Machine-learning estimates, not calculations

With estimated r2SCAN+rVV10, we obtain for hexagonal close-packed Lu(0001)/monoclinic Ir4Si5(001) a work per unit area to separate the interface into two free surfaces of 4.37 J/m^2.
With estimated r2SCAN+rVV10, we obtain for P-6m2 NbN(10-11) on P63/mmc Ti2InN(0001) a work per unit area to separate the interface into two free surfaces of 4.16 J/m^2.
Calculations on hexagonal YB2(10-11)/orthorhombic TaNi3(001) with estimated r2SCAN+rVV10 yield a work per unit area to separate the interface into two free surfaces of 3.51 J/m^2.
Calculations on Pu2C3-type Y2C3(100)/face-centered cubic Pb(100) with estimated r2SCAN+rVV10 yield a work per unit area to separate the interface into two free surfaces of 1.35 J/m^2.